Approximate values from a learned model for known or invented materials

PbZrO3/PbZr0.25Ti0.75O3 on BaSnO3(001)
functional: an ML model of a dielectric-dependent hybrid + spin-orbit coupling
remark: this method failed a lab check
hole barrier from the first layer into the second layer: -0.05 eV

Pb0.5Sr0.5HfO3/CaSnO3 heterojunction on a (001) SrTiO3 substrate
functional: an ML model of a dielectric-dependent hybrid + spin-orbit coupling
remark: this method failed a lab check
hole barrier from the first layer into the second layer: 1.68 eV

CaSnO3/LaScO3 on Ca0.5Pb0.5HfO3(001)
functional: an ML model of a dielectric-dependent hybrid + spin-orbit coupling
remark: this method failed a lab check
hole barrier from the first layer into the second layer: -0.77 eV

β-AlGa0.5In0.5O3/β-Al0.5In0.25Ga1.25O3 heterojunction on a (010) β-Ga2O3 substrate
functional: an ML model of a dielectric-dependent hybrid + spin-orbit coupling
remark: this method failed a lab check
hole barrier from the first layer into the second layer: -0.14 eV

LaLu0.5Ga0.5O3/CaHfO3 heterojunction on a (001) NaTa0.25Nb0.75O3 substrate
functional: an ML model of a dielectric-dependent hybrid + spin-orbit coupling
remark: this method failed a lab check
hole barrier from the first layer into the second layer: 0.68 eV

PbHfO3/La0.5Bi0.5Al0.25In0.75O3 on SrTiO3(001)
functional: an ML model of a dielectric-dependent hybrid + spin-orbit coupling
remark: this method failed a lab check
hole barrier from the first layer into the second layer: 0.12 eV

β-Al1.25Ga0.75O3/β-Al0.75Ga1.25O3 on β-Ga2O3(−201)
functional: an ML model of a dielectric-dependent hybrid + spin-orbit coupling
remark: this method failed a lab check
hole barrier from the first layer into the second layer: -0.16 eV

BiScO3/LaAl0.75In0.25O3 on K0.5Ag0.5TaO3(001)
functional: an ML model of a dielectric-dependent hybrid + spin-orbit coupling
remark: this method failed a lab check
hole barrier from the first layer into the second layer: 0.93 eV

NaSbO3/BiGaO3 heterojunction on a (001) K0.5Ag0.5Ta0.25Sb0.75O3 substrate
functional: an ML model of a dielectric-dependent hybrid + spin-orbit coupling
remark: this method failed a lab check
hole barrier from the first layer into the second layer: -1.58 eV

PbTiO3/CaTiO3 heterojunction on a (001) SrTiO3 substrate
functional: an ML model of a dielectric-dependent hybrid + spin-orbit coupling
remark: this method failed a lab check
hole barrier from the first layer into the second layer: 1.18 eV

β-AlGaO3/β-AlGa0.75In0.25O3 heterojunction on a (001) β-Al1.5In0.5O3 substrate
functional: an ML model of a dielectric-dependent hybrid + spin-orbit coupling
remark: this method failed a lab check
hole barrier from the first layer into the second layer: 0.03 eV

Ag0.5Na0.5TaO3/KSb0.5Ta0.5O3 heterojunction on a (001) KNbO3 substrate
functional: an ML model of a dielectric-dependent hybrid + spin-orbit coupling
remark: this method failed a lab check
hole barrier from the first layer into the second layer: 0.81 eV